Estimated by a model fitted to DFT

{"compound": "thallium (0001)/Ti5Te4 (110) junction", "method": "ML-predicted r2SCAN+rVV10", "interfacial work of separation [J/m2]": 0.62}
{"compound": "LaGa2 (0001)/tantalum digermanide (0001) junction", "method": "ML-predicted r2SCAN+rVV10", "interfacial work of separation [J/m2]": 2.64}
{"compound": "Pa-3 PdAs2(110) on Fm-3m SnF3(110)", "method": "ML-predicted r2SCAN+rVV10", "remark": "this method failed a lab check: work of separation", "interfacial work of separation [J/m2]": 0.55}
{"compound": "scandium digermanide (010)/barium calcium tungstate (001) junction", "method": "ML-predicted r2SCAN+rVV10", "remark": "this method failed a lab check: work of separation", "interfacial work of separation [J/m2]": 1.54}
{"compound": "iridium oxide (110)/samarium (0001) junction", "method": "ML-predicted r2SCAN+rVV10", "interfacial work of separation [J/m2]": 5.42}
{"compound": "chromium aluminum carbide (0001)/titanium trialuminide (001) junction", "method": "ML-predicted r2SCAN+rVV10", "interfacial work of separation [J/m2]": 4.74}
{"compound": "chromium (110) bonded to O-terminated PtCoO2 (0001)", "method": "ML-predicted r2SCAN+rVV10", "remark": "this method has passed no lab check, and failed one on pairs that react", "interfacial work of separation [J/m2]": 4.62}
{"compound": "LiTl (110)/dysprosium dihydride (110) junction", "method": "ML-predicted r2SCAN+rVV10", "interfacial work of separation [J/m2]": 1.02}